# Approximate values from a learned model (not calculations)

According to ML-r²SCAN, NiLaAs2 [P4/nmm] has a log moment slope with log volume of 2.5.

At the ML-r²SCAN level, MnPt [P4/mmm] shows a log moment slope with log volume of 0.4.

According to ML-r²SCAN+rVV10, Sc3Ta6Co6Ni2S26 [P3m1] has a log moment slope with log volume of 0.8.

According to ML-r²SCAN, MnZrGe11 [C2/m] has a log moment slope with log volume of 1.8.

At the ML-r²SCAN level, GaMn8 [I4/mmm] shows a log moment slope with log volume of 0.7.

According to ML-r²SCAN, Fe3Ni7Ge2 [I4/mmm] has a log moment slope with log volume of 0.7.

At the ML-r²SCAN+U level, LaFeCoF8 [R-3] shows a log moment slope with log volume of 0.0.

According to ML-r²SCAN, Ag5Cu3 [Cmmm] has a log moment slope with log volume of 1.3.

At the ML-r²SCAN level, MnCu3S4 [I-42m] shows a log moment slope with log volume of 1.2.

At the ML-r²SCAN level, Ag5CrCa2 [I4/mmm] shows a log moment slope with log volume of 0.2.

At the ML-r²SCAN+rVV10 level, Ti12H16FeAs2O8 [C2/m] shows a log moment slope with log volume of 1.9.

According to ML-r²SCAN, CaMg3Al12Ni3 [Pca21] has a log moment slope with log volume of 2.4.

According to ML-r²SCAN, Ir3InGd2LaO12 [P-3m1] has a log moment slope with log volume of 0.0.

At the ML-r²SCAN level, FeSc6LaGe2C2 [P-3m1] shows a log moment slope with log volume of 0.9.

At the ML-r²SCAN+U level, VTi3P6O24 [R3] shows a log moment slope with log volume of 0.3.

At the ML-r²SCAN level, IrSc6Sb2 [P-62m] shows a log moment slope with log volume of 0.3.